Crystal & Symmetry & System & Method & Remark & Result \\
\hline
InCd3AgS5 & P1, no. 1 & K substitutional on In (K_In), in the growth that favours it most & ML-r2SCAN with HSE06 band edges & further charges may be stable & ΔHf (EF = E_VBM + Eg/2) 2.5 eV \\
a-Si-N (26 at.% N, balance Si, 2.305 g/cc) & - & - & ML-DFT (r2SCAN) & a learned potential made the glass & static dielectric constant 14 \\
Ba4Ga3Si & Pmm2 & - & ML-DFT (r2SCAN) & - & modulus of rigidity 15 GPa \\
RbNiH3 & P63/mmc & - & ML-DFT (r2SCAN) & - & incompressibility 30 GPa \\